Task: estimate the ML-r2SCAN+rVV10 result for monolayer GaSe on NbSe2.
Answer: rigid work of separation 0.26 J m-2

Q: What does ML-HSE06 give for the (11-20) surface of Ba3Ga2WO9 in P6_3/mmc (from the bulk band edges)?
A: The ionization potential (IP) is 7.02 eV.

Q: What does ML-r2SCAN+U give for Cr2GeO4 in Fddd (remark: without LO-TO splitting)?
A: The highest optical phonon frequency at Γ is 788 cm⁻¹.

Task: estimate the ML-r2SCAN+rVV10 with HSE06 band edges result for Mo(110) on LiAlO2(100) (γ-LiAlO2 structure).
Answer: electron barrier height 2.17 eV

Task: estimate the ML-r²SCAN result for Sr2Y2O5 in Cmcm.
Answer: hole effective mass m_p* 2.26 m_0

Task: estimate the ML model of the study of adsorption in HSE06 (starting from r2SCAN's structures) result for the (0001) surface of Fe3Pt in R-3m.
Answer: E_ad of O using HSE06 0.39 eV

Q: What does ML-r2SCAN with HSE06 band edges give for O_i in Cd4Nb2O9 in P2_1/c (under the most favorable growth conditions for the defect) (remark: further charges may be stable)?
A: The energy of defect formation with the Fermi level at the gap centre is 2.19 eV.

Q: What does ML-r²SCAN give for a dilute Si solute in Sn in I41/amd?
A: The enthalpy of solution from the pure element is 0.95 eV.

Task: estimate the ML-r2SCAN+rVV10 result for amorphous Sn48Zn29Zr23 oxide (remark: a learned potential made the glass).
Answer: volumetric mass density 6.10 g cm⁻³

Q: What does ML-r2SCAN+rVV10 give for a-Si19.3Nb13Ca4.8O37.1N25.8 (remark: a learned potential made the glass)?
A: The Young's modulus is 114 GPa.

Q: What does ML-r2SCAN with HSE06's shift give for amorphous Si62Ca38 oxynitride with 58% N (remark: a learned potential made the glass; this method failed a lab check)?
A: The estimated Tauc bandgap E_g is 4.74 eV.

Task: estimate the ML-r2SCAN with hybrid band edges result for an amorphous LaO0.6N0.6/1L-MoS2 stack (remark: a learned potential made the glass; this method failed a lab check).
Answer: conduction band lineup (La1O0.6N0.6 measured from MoS2) 1.80 eV

Task: estimate the ML-r²SCAN result for KBeH2 in Pnma.
Answer: ε(0) 6.54

Task: estimate the ML model of the study of a defect (r2SCAN, against HSE06's band edges) result for Ni_In in InP in P6_3mc (remark: further charges may be stable).
Answer: defect formation energy at mid-gap under the most favorable growth conditions 1.94 eV

Q: What does ML-r²SCAN give for Ti29N35 in P-1?
A: The E_form is -1.78 eV per atom.

Q: What does ML-r2SCAN+rVV10 give for C6H7N3O2 in P2_1/c?
A: The E_form is -0.22 eV per atom.

Q: What does ML-r2SCAN+rVV10 give for the (113) surface of CaYPt2 in P4/mmm?
A: The E_surf is 1.33 J m-2.

Q: What does ML-PBEsol+SOC give for Ti2TcMn in Fm-3m?
A: The bulk resistivity at room temperature is 22.4 μΩ-cm.

Task: estimate the ML-r²SCAN result for La4GeTeMoIrO16 in Amm2.
Answer: mean linear CTE at 300 K 6.1 ppm/°C

Q: What does ML-r²SCAN give for ZrIrCu2 in I4/mmm?
A: The plasma energy ħω_p is 4.73 eV.

Q: What does ML-r2SCAN+rVV10 with HSE06 band edges give for a film of Rb2S(111) on BeTe(110)?
A: The valence band lineup (Rb2S measured from BeTe) is 1.32 eV.

Task: estimate the ML-r2SCAN+U result for Cu5Fe2O2(NbO4)4 in C2/m.
Answer: estimated energy gap 1.60 eV

Q: What does ML-r2SCAN+rVV10 give for a film of Ru2Si(010) on rhombohedral Al2O3(0001) (remark: this method failed a lab check)?
A: The work of separation W_sep is 1.31 J m-2.

Q: What does ML-r2SCAN+rVV10 with HSE06 band edges give for Pt(111)/AlAs(110) (remark: this method failed a lab check)?
A: The electron barrier height is 0.81 eV.

Task: estimate the ML-r2SCAN with HSE06 band edges result for Mg_Al in Al2SiO5 in P-1 (remark: further charges may be stable).
Answer: transition level ε(0/-) measured from the VBM 1.63 eV

Q: What does ML-r2SCAN+rVV10 with HSE06 band edges give for P42/mnm GeO2(110) on I-42d CdGeP2(101)?
A: The valence band lineup (GeO2 measured from CdGeP2) is -3.03 eV.

Task: estimate the ML-r²SCAN result for Ba2LiTa2AgO11 in Pna2_1 (absolute temperature 300 K).
Answer: phonon thermal conductivity of the isotopically pure crystal 1.52 W/m-K

Q: What does ML-r2SCAN on a learned potential's paths give for gallium interstitial migration in CaGa2Ge2 in P-3m1 (path: the easiest)?
A: The E_mig is 0.45 eV.

Q: What does ML-HSE06+SOC give for InAs/Al0.375Ga0.625Sb on InP(001) (remark: this method failed a lab check)?
A: The conduction band lineup (Al0.375Ga0.625Sb measured from InAs) is 1.09 eV.

Q: What does ML-HSE06 on a learned potential's paths give for Va_Sc migration in Sc2O3 in Ia-3 (ion charge: 3, path: the easiest)?
A: The E_mig is 2.27 eV.

Task: estimate the ML-r²SCAN result for Ca3As2O6 in Pbam (absolute temperature 300 K).
Answer: phonon thermal conductivity of the isotopically pure crystal 2.86 W/m-K

Q: What does ML-r²SCAN give for lithium in gold at 600 K?
A: The ΔG_seg at grain boundaries is -0.08 eV.